crystal, space group, case, functional, remark, result
CoGa3 deposited on H-terminated diamond(110), -, -, ML-r2SCAN meta-GGA, -, specific interfacial energy 0.12 J m-2
"amorphous Ga–As–Te (11 at.% Ga, 24 at.% As and 65 at.% Te)", -, -, ML-r2SCAN+D3, a learned potential made the glass, estimated E_g excluding tail states 0.98 eV
monoclinic Pd7Y3P4 (112) surface, C2/m, -, ML-r2SCAN meta-GGA, -, surface energy per unit area 1.21 J m-2
cubic C(100) on top of Sr2TiO4(001), -, -, ML-r2SCAN+rVV10 with HSE06 band edges, -, E_v(C) - E_v(Sr2TiO4) 1.41 eV
rhombohedral SnNiF6, R-3, calculated at 300 K, ML-r2SCAN+U, -, lattice contribution to thermal conductivity in the isotopically pure limit 7.7 W m⁻¹ K⁻¹
Hf9Ti6Se25O5, C2/c, carriers: electrons, "ML-HSE06 with spin-orbit coupling where it matters, over all directions", -, electron band mass 1.05 mₑ
rhombohedral PtMgBa3O6, R-3c, substitutional nitrogen on the oxygen site, ML-r2SCAN with HSE06 band edges, further charges may be stable, (0/-) charge transition level above the VBM 2.04 eV
AuAl2 on AlSb(110), -, -, ML-r2SCAN meta-GGA, -, specific interfacial energy 0.84 J m-2
monoclinic LaSe2O7, P2_1/c, -, ML-r2SCAN meta-GGA, -, valence-band hole effective mass 14.9 mₑ
RuAsS, P21, -, ML-r2SCAN+rVV10, -, electron band mass 2.00 mₑ
ZnGeAsP, Cc, Sb on Ge's site, ML-r2SCAN with HSE06 band edges, further charges may be stable, (+/0) charge transition level above the VBM 1.31 eV
In0.8125Al0.1875As0.1875P0.8125/GaSb heterojunction grown on GaAs0.375Sb0.625(110), -, -, ML-HSE06+SOC, this method failed a lab check, E_c(GaSb) - E_c(In0.8125Al0.1875As0.1875P0.8125) 0.42 eV